Predictions of a model fitted to DFT for real and hypothetical materials (not first-principles results).

With ML-r2SCAN+rVV10, we obtain for Bi(0001)/GeSe monolayer an ideal work of separation (unrelaxed) of 0.40 J/m^2.
With ML-r²SCAN, we obtain for non-crystalline (SrO)0.508(SiO2)0.434(La2O3)0.058 (remark: a learned potential made the glass) a formation energy of -3.24 eV per atom.
With ML-r2SCAN+U, we obtain for SrMgFe2Ti2(VO4)6 in R3 a G-modulus of 39.8 GPa.
With ML-r²SCAN, we obtain for the (01-11) surface of ScTi4Se8 (scandium titanium selenide) in R-3m, rhombohedral a work function φ of 4.71 eV.
With ML-r²SCAN, we obtain for Zr3NbNi2 intermetallic in P3m1, trigonal an electrical resistivity at 300 K of 101 μΩ·cm.
With ML-HSE06 + SOC, we obtain for CdS0.75Te0.25/In0.0625Al0.9375As on GaAs0.25Sb0.75(001) (remark: this method failed a lab check) a barrier height for holes going from CdS0.75Te0.25 to In0.0625Al0.9375As of -0.49 eV.
Calculations on LiNdS2 in P21/c with ML-r2SCAN+rVV10 yield an enthalpy of formation of -2.08 eV per atom.
With ML-r²SCAN, we obtain for a dilute Sn solute in W in Pm-3n a solution energy E_sol (elemental solute reference) of 1.64 eV.
Calculations on Fm-3m CsH(100) on P42/mnm CoF2(100) with ML-r2SCAN+rVV10 with HSE06 band edges yield a barrier height for holes going from CsH to CoF2 of 3.31 eV.
Calculations on ZrRu2 on top of AlGaN2(000-1) with ML-r²SCAN yield a specific interface energy γi of 0.49 J/m^2.
Calculations on the interface of AgTaO3 with AgNbO3, strained to PbHf0.75Ti0.25O3 (001) with an ML model of a dielectric-dependent hybrid + SOC (remark: this method failed a lab check) yield a barrier height for holes going from AgTaO3 to AgNbO3 of -0.23 eV.
With ML-r2SCAN+rVV10, we obtain for non-crystalline Al0.67Zr0.25Y0.06La0.02O0.713N0.608 (remark: a learned potential made the glass) a volumetric mass density of 4.07 g/cm3.
Calculations on the cubic FeCo(110)/monoclinic Y2SiO5(10-1) interface with ML-r2SCAN+rVV10 with HSE06 band edges (remark: this method failed a lab check) yield an n-type barrier height of 2.38 eV.
With ML-r²SCAN, we obtain for SnTiGe7Se4F12 in Pmma, orthorhombic an electronic dielectric permittivity εel (r2SCAN meta-GGA) of 5.14.
With ML-r²SCAN, we obtain for amorphous Te43P20Ga19Zr18 oxide (remark: a learned potential made the glass) an ε(0) of 14.0.
With ML-r²SCAN, we obtain for CuY14Zr intermetallic in P4/mmm, tetragonal an enthalpy of formation of 0.08 eV per atom.
With ML-r2SCAN+rVV10, we obtain for cubic GaAs(110) grown on orthorhombic Nb5B6(010) (remark: this method failed a lab check) a work of separation of 2.96 J/m^2.
Calculations on amorphous Si56Al24La20 oxide with an ML model of a learned potential yield a volumetric mass density of 3.24 g/cm3.
Calculations on Mo2Re3Co3VO7(211) surface in Fd-3m, cubic with ML-r²SCAN yield a surface formation energy of 1.85 J/m^2.
Calculations on La6N3S4Cl in Pnma, orthorhombic with ML-r²SCAN yield a bulk elastic modulus of 62 GPa.
With ML-r2SCAN+rVV10, we obtain for the (13-1) surface of AgZn2AlTe4 (silver zinc aluminum telluride) in C2, monoclinic an ionisation energy of 5.39 eV.
With ML-r2SCAN+rVV10 with HSE06 band edges, we obtain for P-43m Cu3NbS4(100) on I-42d SiO2(001) a barrier height for holes going from Cu3NbS4 to SiO2 of 3.45 eV.
With ML-r²SCAN, we obtain for the (0001) surface of Li2AgZn2 in R-3m a surface formation energy of 0.72 J/m^2.
With ML-HSE06 + SOC, we obtain for the interface of Si0.09375Ge0.90625 with ZnS0.5625Te0.4375, strained to GaAs (001) (remark: this method failed a lab check) a barrier height for holes going from Si0.09375Ge0.90625 to ZnS0.5625Te0.4375 of 1.03 eV.